Estimates, from a fitted model

# ML-estimated Debye characteristic temperature [K]; ML-estimated thermal conductivity [W/(m K)]; ML-estimated volume per atom [Å³]
lithium rubidium telluride (LiRbTe) | 180 1.32 32.4
Ne0.9Pr0.1 | 110 4.88 20.3
gadolinium aluminum sulfide (GdAlS) | 320 8.6 21.1
intermetallic Pr0.95Gd0.05 | 150 7.9 34.4
InSe2F | 190 1.51 22.9
intermetallic La5Cu2Pt6 | 190 10.4 21.7
LaBi2Pt | 170 9.3 26.6
intermetallic LuPt0.4Os1.6 (#194) | 270 8.5 17.42
barium strontium germanide (Ba0.97Sr0.03Ge3) | 250 5.4 25.4
intermetallic NbReSr | 200 17.4 23.8
GeB2Pt5 | 220 13.9 13.12
intermetallic TaRuBe | 410 21.7 13.21
intermetallic Gd0.8Nd0.2 | 170 7.0 33.2
TiSe1.7Te0.3 | 220 2.60 22.6
intermetallic Zn2Os | 330 21.1 14.29
Y5In3 | 220 1.90 28.6